Rough figures, taken from calculations and perturbed at random.

The approximate HSE06 data give the barrier to migration along the (0 0 1) plane for Sb migration by the interstitial mechanism in ZnO (P63mc, wurtzite, charge +3) (remark: In r2SCAN a form with the displaced host atom further from the guest, or the host further rearranged, lies up to 0.3 eV below the lowest compact form) as about 1.19 eV.
Property: segregation energy per point defect; system: a Σ5(310) CSL boundary in W decorated with C at interstice no. 1; approximate r2SCAN (Ansatz, relaxing) value: -2.4 eV.
The approximate HSE06 value of the E_bind for Fermi level at the host's own trapped hole's level (energy cost of separating the pair) for the complex formed by a calcium dopant on a hafnium site and a fluorine dopant on an oxygen site (Ca_Hf–F_O) in monoclinic hafnia (remark: the host may rearrange around Ca_Hf–F_O(+1); the host may rearrange around Ca_Hf(0)) is about 0.64 eV.
The E_bind for C_O^0 + Mg_Hf^-2 -> (C_O–Mg_Hf)^-2 (energy cost of separating the pair) obtained with approximate HSE06 for the complex formed by a carbon dopant on an oxygen site and a magnesium dopant on a hafnium site (C_O–Mg_Hf) in ordered Hf0.5Zr0.5O2 (Pc, an ordered alloy) is about 0.73 eV.
Approximate HSE06 puts the barrier to migration along the (0 0 1) plane for migration of the sulfur interstitial in tetragonal tin monoxide (charge state 0) at about 0.8 eV.
For the TiO2(100) [P42/mnm]/monoclinic Zn2V2O7(111) heterojunction, we find the approximate r2SCAN+rVV10 with HSE06 band edges valence band step from Zn2V2O7 to TiO2 to be about 0.35 eV.
The value we adopt for the approximate r2SCAN E_m (3D, upper bound) of vacancy-assisted diffusion of substitutional zirconium on aluminum sites in θ-aluminum oxide (charge state -2) is about 3.4 eV.
If you need the interfacial segregation energy relative to bulk In0.5Al0.5As for an interfacial Mg impurity occupying the Al, Ga or In site in the In0.5Al0.5As-on-In0.5Ga0.5As(001) heterostructure (1.44×10¹⁴ per cm²), approximate HSE06 gives -0.10 eV.
The approximate r2SCAN number for the solute segregation energy ΔE_seg referenced to a bulk-like site in Si of Zn in place of Ge or Si at the interface of Si on Si0.75Ge0.25(001) (1.66×10¹⁴ per cm²) (remark: the alloy is an ordered stand-in) is about -0.24 eV.
Checked the approximate r2SCAN unrelaxed work of separation for Mg3Be on amorphous HfSiO4 (remark: a learned potential made the glass) and got 1.67 J/m².
